an ML model of a dielectric-dependent hybrid with spin–orbit coupling gives the interface of β-Al0.5In0.5GaO3 with β-Al0.25In0.25Ga1.5O3, (010) orientation, at the in-plane lattice constant of β-Al0.5In0.25Ga1.25O3 (remark: this method failed a lab check) a valence band offset E_v(β-Al0.5In0.5GaO3) − E_v(β-Al0.25In0.25Ga1.5O3) of 0.19 eV.
ML-HSE06 gives a (1 0 0) slab of KRaAsS4 (P2_1/m, No. 11) (from the bulk band edges) a valence band maximum below the vacuum level of 5.51 eV.
ML-r²SCAN gives a (2-1-13) slab of Sr6SiSn3Ge2O18 (R3, No. 146) a surface energy of 1.20 J m⁻².
ML-RPBE predicts that a (0001) slab of La2Pd6Al (R-3m, No. 166) has a hydrogen adsorption energy calculated with the RPBE functional of -0.40 eV.
ML-r²SCAN gives ytterbium disilicide (P6/mmm, No. 191) an electrical resistivity at 300 K of 19.5 uOhm cm.
ML-r²SCAN+rVV10 with HSE06 band edges gives Pnnm InS(010) on Ia-3 Dy2O3(110) (remark: 4f levels left out) a valence band offset E_v(InS) − E_v(Dy2O3) of 1.79 eV.
ML-HSE06 with spin–orbit coupling gives the interface of GaAsSb (Sb fraction 0.3125) with AlGaAs (Al fraction 0.5625), (001) orientation, at the in-plane lattice constant of InP (remark: this method failed a lab check) a valence band offset E_v(GaAs0.6875Sb0.3125) − E_v(Al0.5625Ga0.4375As) of 0.49 eV.
ML-r²SCAN+rVV10 with HSE06 band edges gives Fm-3m SrF2(111) on I4/m Ba2CaWO6(112) a valence band offset E_v(SrF2) − E_v(Ba2CaWO6) of -2.70 eV.
ML-r²SCAN gives NaVSe3NH3 (P6_3, No. 173) (remark: without LO-TO splitting) a highest Γ-point phonon frequency of 3073 1/cm.
ML-r²SCAN with HSE06 band edges predicts that F on the Te site in ruthenium ditelluride (Pnnm, No. 58) (at the allowed chemical potentials that minimize its formation energy) (remark: further charges may be stable) has a defect formation energy at mid-gap of 2.21 eV.
ML-r²SCAN with HSE06 band edges gives a HfB2/InGaP2(001) Schottky contact (remark: this method failed a lab check) an E_c − E_F at the interface of 0.71 eV.
ML-r²SCAN+rVV10 predicts that C14H10CdN12O2 (C2/c, No. 15) has a CBM effective mass of 9.1 mₑ.
ML-r²SCAN+rVV10 gives Tl(0001) on LaScO3(001) (orthorhombic perovskite structure) (remark: this method failed a lab check) an ideal work of separation of 0.58 J m⁻².
ML-HSE06 with spin–orbit coupling predicts that Zn0.625Cd0.375Se/Zn0.1875Cd0.25Mg0.5625S0.4375Se0.1875Te0.375 on Zn0.625Cd0.375Se(001) (remark: this method failed a lab check) has a conduction band offset E_c(Zn0.1875Cd0.25Mg0.5625S0.4375Se0.1875Te0.375) − E_c(Zn0.625Cd0.375Se) of 0.53 eV.
ML-r²SCAN+rVV10 with HSE06 band edges gives a film of BeO(0001)A (P6_3mc) on KrF2(112) (I4/mmm) a valence band offset E_v(BeO) − E_v(KrF2) of -0.08 eV.
ML-r²SCAN gives Ti3Mg3N (Pm-3m, No. 221) a predicted bandgap energy of 0.00 eV.
an ML model of a learned potential predicts that a-Se61Ge33As6 has a volumetric mass density of 4.20 g/cc.
ML-PBEsol predicts that a (1 3 0) slab of Ti3SnAs (Cmcm, No. 63) has a surface energy of 1.38 J m⁻².
ML-r²SCAN with HSE06's shift predicts that a-Al29Se26Te24Sr21 (remark: a learned potential made the glass; this method failed a lab check) has a predicted Tauc gap energy E_T of 2.35 eV.
ML-r²SCAN with HSE06's shift predicts that a-Te50Se36Si14 (remark: a learned potential made the glass; this method failed a lab check) has a predicted Tauc gap energy E_T of 0.85 eV.
ML-RPBE predicts that a (1 0 3) slab of HfPt2Ag (I4/mmm, No. 139) has a hydrogen adsorption energy calculated with the RPBE functional of -0.29 eV.
ML-r²SCAN+rVV10 with HSE06 band edges predicts that a film of ScN(100) (Fm-3m) on Rb2CaH4(001) (I4/mmm) has a valence band offset E_v(ScN) − E_v(Rb2CaH4) of 2.41 eV.
ML-r²SCAN with HSE06 band edges gives ScPd on Ge(001) (remark: this method failed a lab check) an E_c − E_F at the interface of 0.28 eV.
ML-r²SCAN with hybrid band edges gives the 1L WSe2/Sn0.6Ti0.4O2 interface (remark: a learned potential made the glass; this method failed a lab check) a ΔE_c (Sn0.6Ti0.4O2 relative to WSe2) of -0.88 eV.